| Crystal | Space group | Theory | Remark | Result |
|---|---|---|---|---|
| NaLa2TaO6 (sodium lanthanum tantalum oxide) | P2_1/c, No. 14 | ML-r²SCAN | without LO-TO splitting | highest optical phonon frequency at Γ 731 cm⁻¹ |
| VSiTe | P4/nmm, No. 129 | ML-GGA-PBEsol | - | E_f -0.35 eV per atom |
| monolayer Bi2Te3 on Td-MoTe2 | - | ML-r²SCAN+rVV10 | - | unrelaxed work of adhesion 0.25 J/m^2 |
| Sc5TiZn2Cu9Ni | Cm, No. 8 | ML-r²SCAN+rVV10 | - | bulk modulus B 120 GPa |